ML estimates for possibly hypothetical materials:

ML-r2SCAN+rVV10 with HSE06 band edges run on film of Ni (001) on SiC (112̄0) (4H type) finished: electron Schottky barrier = 1.63 eV
ML-r2SCAN+rVV10 with HSE06 band edges run on CuAu(101) on ThO2(111) (fluorite structure) finished: electron Schottky barrier = 2.87 eV
ML-r2SCAN+rVV10 with HSE06 band edges run on La(001) on MgF2(110) (rutile structure) finished: electron Schottky barrier = 1.70 eV
ML-r2SCAN+rVV10 with HSE06 band edges run on film of Cu (001) on Hf-terminated orthorhombic perovskite-structured SrHfO₃ (101) finished: electron Schottky barrier = 2.47 eV
ML-r2SCAN+rVV10 with HSE06 band edges run on Ir(001) on BaF2(111) (fluorite structure) finished: electron Schottky barrier = 4.16 eV
ML-r2SCAN+rVV10 with HSE06 band edges run on film of K (110) on lithiophosphate-structured Li₃PO₄ (110) finished: electron Schottky barrier = 2.64 eV
ML-r2SCAN+rVV10 with HSE06 band edges run on film of CuZn (110) on lithium niobate-structured LiNbO₃ (112̄0) finished: electron Schottky barrier = 0.75 eV
ML-r2SCAN+rVV10 with HSE06 band edges run on film of AgMg (110) on rhombohedral trifluoride-structured AlF₃ (101̄0) finished: electron Schottky barrier = 2.34 eV
ML-r2SCAN+rVV10 with HSE06 band edges run on film of Bi (0001) on antifluorite-structured Na₂O (111) finished: electron Schottky barrier = 2.54 eV
ML-r2SCAN+rVV10 with HSE06 band edges run on film of W (110) on rock salt-structured MgO (110) finished: electron Schottky barrier = 2.55 eV
ML-r2SCAN+rVV10 with HSE06 band edges run on film of Cu₃Au (111) on antifluorite-structured Na₂O (110) finished: electron Schottky barrier = 1.08 eV
ML-r2SCAN+rVV10 with HSE06 band edges run on film of Pt (111) on BN (0001) (layered boron nitride type) finished: electron Schottky barrier = 4.15 eV
ML-r2SCAN+rVV10 with HSE06 band edges run on CuZn(110) on MgO(110) (rock salt structure) finished: electron Schottky barrier = 3.05 eV
ML-r2SCAN+rVV10 with HSE06 band edges run on film of V (110) on β-YF3-structured YF₃ (111) finished: electron Schottky barrier = 3.40 eV
ML-r2SCAN+rVV10 with HSE06 band edges run on film of Cu (111) on TiO₂ (001) (anatase type) finished: electron Schottky barrier = 0.18 eV
ML-r2SCAN+rVV10 with HSE06 band edges run on film of Al (111) on lithium niobate-structured LiTaO₃ (112̄0) finished: electron Schottky barrier = 0.81 eV
ML-r2SCAN+rVV10 with HSE06 band edges run on Re(0001) on C(001) (diamond structure) finished: electron Schottky barrier = 4.37 eV
ML-r2SCAN+rVV10 with HSE06 band edges run on film of Mo (110) on rutile-structured ZnF₂ (110) finished: electron Schottky barrier = 1.56 eV
ML-r2SCAN+rVV10 with HSE06 band edges run on film of Na (110) on olivine-structured BeAl₂O₄ (100) finished: electron Schottky barrier = 3.86 eV
ML-r2SCAN+rVV10 with HSE06 band edges run on film of Re (0001) on rock salt-structured KCl (001) finished: electron Schottky barrier = 2.78 eV
ML-r2SCAN+rVV10 with HSE06 band edges run on film of In (101) on scheelite-structured PbWO₄ (101) finished: electron Schottky barrier = 1.56 eV
ML-r2SCAN+rVV10 with HSE06 band edges run on film of Ir (111) on antifluorite-structured Na₂O (111) finished: electron Schottky barrier = 2.64 eV
ML-r2SCAN+rVV10 with HSE06 band edges run on film of Cu (001) on TiO2-terminated cubic perovskite-structured BaTiO₃ (001) finished: electron Schottky barrier = -0.03 eV
ML-r2SCAN+rVV10 with HSE06 band edges run on film of Rh (001) on Ti-terminated orthorhombic perovskite-structured CaTiO₃ (010) finished: electron Schottky barrier = 0.88 eV